Calculated results with some random noise added

Si2N2O, interstitially diffusing Sn with charge +2, orthorhombic by approximate HSE06 -> long-range migration barrier (along [0 0 1]) 1.5 eV
Sc2O3 [Ia-3], Sn on the Sc site paired with a Sc vacancy in the -2 charge state, bixbyite by approximate r2SCAN -> energy barrier for diffusion (excluding formation) (in all three dimensions) 3.04 eV
Si [Fd-3m], mobile interstitial Ti in charge state 0, diamond-cubic, unpaired electrons: 2 by approximate r2SCAN -> hopping barrier for long-range diffusion (in all three dimensions) 1.71 eV
GeO2 [P42/mnm], Ta_Ge + V_Ge complex in charge state -3, rutile by approximate r2SCAN -> migration energy (along [0 0 1]) 4.35 eV
WSe2 [P63/mmc], migration of interstitial Cl, bulk 2H, charge -1 by approximate r2SCAN (remark: r2SCAN's barrier changed by -0.29 eV from the smaller supercell to the larger, so it may not be converged in the cell's size) -> activation energy for migration (within the (0 0 1) plane) 2.01 eV